Rough figures, taken from calculations and perturbed at random.

We report the approximate r2SCAN+rVV10 with HSE06 band edges band offset CBM(MgSiN$_{2}$) − CBM(PbZrO$_{3}$) for Pna21 MgSiN2(100) on Pbam PbZrO3(100) as about 1.60 eV.
Entry for R-3m MgAl2Se4(0001) on P3121 GaAsO4(0001): approximate r2SCAN+rVV10 with HSE06 band edges band offset CBM(MgAl$_{2}$Se$_{4}$) − CBM(GaAsO$_{4}$) = about -0.18 eV.
For the band offset CBM(InP) − CBM(InS) for InP (110) (F$\bar{4}$3m)/InS (010) (Pnnm), the approximate r2SCAN+rVV10 with HSE06 band edges value is -1.01 eV.
We consider CaAl$_{4}$O$_{7}$ (110) (C2/c)/NaYS$_{2}$ (0001) (R$\bar{3}$m), for which the approximate r2SCAN+rVV10 with HSE06 band edges band offset CBM(CaAl$_{4}$O$_{7}$) − CBM(NaYS$_{2}$) is 1.4 eV.
If you need the band offset CBM(KHgF$_{3}$) − CBM(ThS$_{2}$) for Pm-3m KHgF3(100) on Pnma ThS2(100), approximate r2SCAN+rVV10 with HSE06 band edges gives -1.01 eV.
The approximate r2SCAN+rVV10 with HSE06 band edges functional places the band offset CBM(Al$_{2}$O$_{3}$) − CBM(MgSb$_{2}$O$_{6}$) for R-3c Al2O3(01-12) on P42/mnm MgSb2O6(101) at 4.60 eV.
In the case of ZnS (110) (F$\bar{4}$3m)/Nb$_{2}$O$_{5}$ (100) (C2/c), the band offset CBM(ZnS) − CBM(Nb$_{2}$O$_{5}$) from approximate r2SCAN+rVV10 with HSE06 band edges is 1.25 eV.
For reference, the approximate r2SCAN+rVV10 with HSE06 band edges band offset CBM(BiFeO$_{3}$) − CBM(SrSnO$_{3}$) for R3c BiFeO3(11-20) on Pnma SrSnO3(001) is 1.05 eV.
In the case of Ca$_{3}$PN (110) (Pm$\bar{3}$m)/TbNiSb (110) (F$\bar{4}$3m) (remark: 4f levels left out), the band offset CBM(Ca$_{3}$PN) − CBM(TbNiSb) from approximate r2SCAN+rVV10 with HSE06 band edges is about 1.34 eV.
For a system consisting of AlInP$_{2}$ (100) (P$\bar{4}$m2) [zincblende (110)]/ScAl$_{3}$N$_{4}$ (010) (Cm) [wurtzite (11-20)], the approximate r2SCAN+rVV10 with HSE06 band edges band offset CBM(AlInP$_{2}$) − CBM(ScAl$_{3}$N$_{4}$) is -1.19 eV.
With the approximate r2SCAN+rVV10 with HSE06 band edges functional, the band offset CBM(GeSe) − CBM(PoO$_{2}$) for GeSe (001) (Pnma)/PoO$_{2}$ (110) (Fm$\bar{3}$m) works out to about 0.3 eV.
